Learned estimates of DFT results for known or invented materials

KInPO4F (space group Cc) by ML-r2SCAN => ZPVE 74.6 meV per atom
InAgHg6SeS7 (space group Pmn21) by ML-r2SCAN => ZPVE 26.5 meV per atom
NaSbSe2 (space group P21/c) by ML-r²SCAN+rVV10 => ZPVE 22.5 meV per atom
BaPt4Te6 (space group C2/c) by ML-r2SCAN => ZPVE 21.5 meV per atom
trigonal MgBa$_{3}$Sb$_{2}$O$_{9}$ (space group P$\bar{3}$m1) by ML-r2SCAN => ZPVE 57.5 meV per atom
LaGaAs2 (space group P6/mmm) by ML-r²SCAN+rVV10 => ZPVE 25.4 meV per atom
pyrochlore Mn$_{2}$In$_{2}$O$_{7}$ by ML-r²SCAN+U => ZPVE 70.3 meV per atom
tetragonal Cu$_{2}$SrNd$_{2}$ (space group P4/mbm) by ML-r2SCAN => ZPVE 16.8 meV per atom
monoclinic Ti$_{5}$Ca$_{2}$N$_{8}$ (space group Cc) by ML-r2SCAN => ZPVE 73.2 meV per atom
AgCuCdSiTe4 (space group I-4) by ML-r²SCAN+rVV10 => ZPVE 24.7 meV per atom
CsSnN (space group P63mc) by ML-r²SCAN+rVV10 => ZPVE 37.0 meV per atom
CaMg2N2 (space group P-3m1) by ML-r²SCAN+rVV10 => ZPVE 65.3 meV per atom